| crystal | symmetry | system | functional | remark | result |
|---|---|---|---|---|---|
| Sb4P3O16Se | #8 | - | ML-r2SCAN meta-GGA | - | predicted band gap 0.67 eV |
| Zr3MoRh2(0001) surface | #164 | - | ML-r2SCAN meta-GGA | - | γ_surf 2.18 J/m^2 |
| tetraindium triselenide (010) (Pnnm)/diplatinum silicide (101) (I4/mmm) | - | - | ML-r2SCAN+rVV10 | this method failed a lab check | W_sep 1.05 J/m^2 |
| Ti4InSbN2 | P-6m2 | - | ML-r2SCAN meta-GGA | - | formation energy -1.15 eV/atom |
| Pd(SO3)2 | P21/c | - | ML-HSE06 hybrid DFT | - | predicted band gap 2.79 eV |
| Ag2MgSnS4 | #82 | Mg(Sn) defect | ML-HSE06 hybrid DFT | further charges may be stable | (0/+) level relative to the valence band maximum 0.23 eV |
| Na2ZnSiS4 | #82 | Al(Si) defect, at the allowed chemical potentials that minimize its formation energy | ML-r2SCAN with HSE06 band edges | further charges may be stable | midgap formation energy -0.08 eV |
| Ti2Pd3/gallium nitride (000-1) stack | - | - | ML-r2SCAN with HSE06 band edges | this method failed a lab check | Schottky barrier Φn 0.85 eV |
| junction between InGaAs (In fraction 0.1875) and In0.1875Al0.8125As0.625P0.375 grown on GaAs(001) | - | - | ML-HSE06 with spin–orbit coupling | this method failed a lab check | conduction band offset of In0.1875Al0.8125As0.625P0.375 with respect to In0.1875Ga0.8125As 0.29 eV |
| FrK(ClO4)2 | R-3m | - | ML-HSE06 hybrid DFT | - | high-frequency relative permittivity 2.17 |
| Nb3V8Al | #156 | v(Al)⁰ defect, Al-rich growth conditions | ML-r2SCAN meta-GGA | - | defect formation energy 3.90 eV |
| LaZnAsSe | #166 | - | ML-evGW0 | - | predicted band gap 1.36 eV |
| Rb2ZrSnTe4(121) surface | #13 | - | ML-r2SCAN+rVV10 | - | γ_surf 0.31 J/m^2 |
| melt-quenched amorphous FeCoHfTa (atomic ratio Fe:Co:Hf:Ta = 44:32:13:11) | - | - | ML-r2SCAN meta-GGA | a learned potential made the glass | material density 10.75 g/cc |
| zircon-structured zirconium silicate (101) with a tin(100) overlayer | - | - | ML-r2SCAN+rVV10 with HSE06 band edges | - | Schottky barrier Φn 2.75 eV |
| junction between InAsSb (Sb fraction 0.0625) and ZnMgTe (Zn fraction 0.6875) grown on Al0.0625Ga0.9375P(001) | - | - | ML-HSE06 with spin–orbit coupling | this method failed a lab check | valence band offset of InAs0.9375Sb0.0625 with respect to Zn0.6875Mg0.3125Te 0.27 eV |
| YPt3(100) (Pm-3m)/Ba2ZrO4(110) (I4/mmm), fit 2 | - | - | ML-r2SCAN+rVV10 | this method failed a lab check | W_sep 1.83 J/m^2 |
| glassy Mg24Ta11.2Sc3.6Si1.2O59.9 | - | - | ML-HSE06 hybrid DFT | a learned potential made the glass | predicted E_gap (incl. tail states) 5.01 eV |
| Hf2Co2SnSb | #8 | - | ML-r2SCAN meta-GGA | - | predicted band gap 0.00 eV |
| SrSi2IrRu2Rh3 | #99 | - | ML-r2SCAN meta-GGA | - | ħω_p 3.97 eV |
| Sc2(CN2)3 | R-3c | Zn on Sc's site | ML-r2SCAN with HSE06 band edges | further charges may be stable | acceptor ionization energy (-/0) 1.06 eV |
| SrIn2Te2Se2(011) surface | #66 | - | ML-r2SCAN meta-GGA | - | hydrogen adsorption energy calculated with the r²SCAN functional 0.75 eV |
| Pd2Cu5Ru | #11 | - | ML-r2SCAN meta-GGA | - | modulus of elasticity in shear 58 GPa |
| Mg4V3Al | #25 | - | ML-r2SCAN meta-GGA | - | modulus of elasticity in shear 36.3 GPa |
| Ti3InN(100) (Pm-3m)/alumina(01-12) (R-3c) Schottky contact | - | - | ML-r2SCAN+rVV10 with HSE06 band edges | this method failed a lab check | Schottky barrier Φn 3.44 eV |
| PdSeS | #19 | - | ML-r2SCAN meta-GGA | - | optical dielectric constant calculated with r2SCAN 12.9 |
| germanium dioxide (110) (rutile type) with a scandium(0001) overlayer | - | - | ML-r2SCAN+rVV10 | this method failed a lab check | W_sep 4.34 J/m^2 |
| CsCu2VS4 | Ama2 | (010) surface | ML-r2SCAN meta-GGA | - | E_vac − E_VBM 4.01 eV |
| lanthanum(111) (Fm-3m)/gold(III) oxide (010) (Fdd2) | - | - | ML-r2SCAN+rVV10 | this method failed a lab check | W_sep 6.59 J/m^2 |
| Na5Li3Ti2S8 | C2/c | V on Ti's site | ML-DD-RSH-CAM | further charges may be stable | acceptor ionization energy (-/0) 2.27 eV |
| CsNpTaO6 | #74 | - | ML-r2SCAN meta-GGA | - | hole effective mass 23.6 m0 |
| Al8TlCu2Si2AgO20 | #2 | - | ML-r2SCAN meta-GGA | - | predicted band gap 1.19 eV |